Machine-learning estimates for possibly hypothetical materials.

## Si-Al-Ge glass (36 at.% Al and 16 at.% Ge, balance Si)
ML-DFT (r2SCAN) results
remark: a learned potential made the glass
static dielectric constant ε0: 15.5

## tantalum lead oxide glass (Ta0.66Pb0.34O1.99)
ML-DFT (r2SCAN) results
remark: a learned potential made the glass
static dielectric constant ε0: 20.8

## silicon germanium sodium oxide glass (Si0.64Ge0.2Na0.16O1.76)
ML-DFT (r2SCAN) results
remark: a learned potential made the glass
static dielectric constant ε0: 5.09

## tantalum tin boron oxide glass (Ta0.43Sn0.34B0.23O2.1)
ML-DFT (r2SCAN) results
remark: a learned potential made the glass
static dielectric constant ε0: 13.4

## amorphous La88Hf12 oxynitride with 8% N
ML-DFT (r2SCAN) results
remark: a learned potential made the glass
static dielectric constant ε0: 26.5

## Al31.9La6.5Te2O55.4N4.2 glass
ML-DFT (r2SCAN) results
remark: a learned potential made the glass
static dielectric constant ε0: 12.0

## zinc bismuth phosphorus lanthanum oxide glass (Zn0.32Bi0.29P0.27La0.12O1.61)
ML-DFT (r2SCAN) results
remark: a learned potential made the glass
static dielectric constant ε0: 16.3

## Si35.2K4.8O34.2N25.8 glass
ML-DFT (r2SCAN) results
remark: a learned potential made the glass
static dielectric constant ε0: 6.34